# Machine-learning estimates for materials that may not exist

Tl(0001) on LaInO3(001) (orthorhombic perovskite structure)
functional: ML-r²SCAN+rVV10
remark: this method failed a lab check
interfacial work of separation: 0.71 J/m2

Ta (110) on a wolframite-type ZnWO4 (010) substrate
functional: ML-r²SCAN+rVV10
remark: this method failed a lab check
interfacial work of separation: 2.19 J/m2

Ta (110) on an antifluorite-type Na2O (110) substrate
functional: ML-r²SCAN+rVV10
remark: this method failed a lab check
interfacial work of separation: 1.87 J/m2

Cd (0001) on a B-terminated CuAl2-type Mo2B (001) substrate
functional: ML-r²SCAN+rVV10
remark: this method failed a lab check
interfacial work of separation: 1.75 J/m2

W (110) on a scheelite-type PbWO4 (001) substrate
functional: ML-r²SCAN+rVV10
remark: this method failed a lab check
interfacial work of separation: 1.45 J/m2

Ru (0001) on a Ta-terminated ε-Fe2N-type Ta2N (0001) substrate
functional: ML-r²SCAN+rVV10
remark: this method failed a lab check
interfacial work of separation: 6.31 J/m2

Mg (0001) on a wurtzite-type ZnO (11−20) substrate
functional: ML-r²SCAN+rVV10
remark: this method failed a lab check
interfacial work of separation: 1.63 J/m2

Pd(111) on ReB2(11−20) (rhenium diboride structure)
functional: ML-r²SCAN+rVV10
remark: this method failed a lab check
interfacial work of separation: 4.85 J/m2